Surrogate-model predictions

We ran surrogate r2SCAN+rVV10 on P21/m MoTe2(001) on F-43m InAs(110) (remark: this method failed a lab check: work of separation) and found that its interfacial work of separation is 0.3 J/m2. When the orthorhombic Ru₂Si(100)/orthorhombic scandium monosilicide (010) interface is calculated with surrogate r2SCAN+rVV10, the interfacial work of separation is 4.5 J/m2. We ran surrogate r2SCAN+rVV10 on the 4H silicon carbide (112̄0)/α-Cr₂O₃(011̄2) interface and found that its interfacial work of separation is 3.7 J/m2. We ran surrogate r2SCAN+rVV10 on P63/mmc Mg(10-11) on P63/mmc Ru(0001) and found that its interfacial work of separation is 3 J/m2. We ran surrogate r2SCAN+rVV10 on Pm-3m Ni3Si(110) on Cmcm NiB(110) and found that its interfacial work of separation is 5 J/m2. When the orthorhombic palladium monogermanide (101)/orthorhombic potassium cuprate(III) (010) interface is calculated with surrogate r2SCAN+rVV10 (remark: this method failed a lab check: work of separation), the interfacial work of separation is 0.4 J/m2. When the cubic ZrRh₃(110)/cubic silicon(100) interface is calculated with surrogate r2SCAN+rVV10 (remark: this method failed a lab check: work of separation), the interfacial work of separation is 4.8 J/m2. When the monoclinic tantalum diantimonide (101̄)/cubic rubidium selenide (111) interface is calculated with surrogate r2SCAN+rVV10 (remark: this method failed a lab check: work of separation), the interfacial work of separation is 0.4 J/m2. We ran surrogate r2SCAN+rVV10 on the orthorhombic chrome carbide (001)/orthorhombic cobalt sulfarsenide (100) interface (remark: this method failed a lab check: work of separation) and found that its interfacial work of separation is 3.1 J/m2. When P63/mmc ScTe(10-13) on R-3m RbErS2(0001) is calculated with surrogate r2SCAN+rVV10 (remark: this method failed a lab check: work of separation), the interfacial work of separation is 0.4 J/m2. We ran surrogate r2SCAN+rVV10 on calcium tungstate (001) with an iron(110) overlayer (remark: this method failed a lab check: a work of adhesion's change between two substrates) and found that its interfacial work of separation is 1.4 J/m2. We ran surrogate r2SCAN+rVV10 on the cubic dysprosium dihydride (110)/tetragonal germanium dioxide (110) interface (remark: this method failed a lab check: work of separation) and found that its interfacial work of separation is 2 J/m2. We ran surrogate r2SCAN+rVV10 on the cubic MgAg(100)/fcc cobalt(100) interface and found that its interfacial work of separation is 2.5 J/m2. When the WC-type zirconium monotelluride (101̄1)/tetragonal CsAgO(101) interface is calculated with surrogate r2SCAN+rVV10 (remark: this method failed a lab check: work of separation), the interfacial work of separation is 1.3 J/m2. When the hexagonal tantalum disilicide (101̄0)/fcc gold(100) interface is calculated with surrogate r2SCAN+rVV10, the interfacial work of separation is 3 J/m2. When niobium monoboride (111) with an yttrium(0001) overlayer is calculated with surrogate r2SCAN+rVV10 (remark: this method has passed no lab check, and failed one on pairs that react), the interfacial work of separation is 3.3 J/m2.